Estimated by a model fitted to DFT

ML-estimated r2SCAN+rVV10 run on I4/m Zr5Te4(100) on Pn-3m SiC2N4(110) (remark: this method failed a lab check: work of separation) finished: ideal work of separation = 0.7 J m⁻²
ML-estimated r2SCAN+rVV10 run on film of Ti3Se4(11-20) on Mo3Ge(100) finished: ideal work of separation = 1.95 J m⁻²